Estimates from a network trained on simulations for real and hypothetical materials.

Formula & Theory & Valence offset (film less substrate) [eV] \\
\hline
NaCl(100) [Fm-3m]/CaMg2N2(10-11) [P-3m1] heterojunction, lattice match 3 & ML-r²SCAN+rVV10 with HSE06 band edges & -4.02 \\
BiOF(001) [P4/nmm]/AlGaN2(010) [Pmc2_1] [wurtzite (10-10)] heterojunction & ML-r²SCAN+rVV10 with HSE06 band edges & -1.56 \\
I-4 InPS4(100) on P63mc CdSe(10-10) & ML-r²SCAN+rVV10 with HSE06 band edges & -0.94 \\
F-43m YNiBi(110) on P21/m Bi2In4S9(001) & ML-r²SCAN+rVV10 with HSE06 band edges & 1.85 \\